# Neural-network predictions for known or invented materials (not calculations)

ML-r2SCAN+U run on rhombohedral Sr2CuNiO4 (strontium copper nickel oxide) (space group R-3m, #166) finished: magnetic moment per atom = 0.001 μB per atom
ML-r2SCAN+rVV10 with HSE06 band edges run on triclinic TeSe (space group P1, #1), H_i, at the chemical potential limit most favorable to the defect (remark: further charges may be stable) finished: defect formation energy of the 0 charge state for EF at the valence band edge = 1.84 eV
ML-r2SCAN, against HSE06's band edges run on tetragonal Ba2HfO4 (barium hafnium oxide) (space group I4/mmm, #139), K_Ba finished: depth of the defect's deepest level from the nearer band edge = 0.79 eV
ML-r2SCAN run on tetragonal Y2Ni4SnGe3 (yttrium nickel tin germanide) (space group P-4m2, #115) finished: Debye sound velocity vD = 2.87 km/s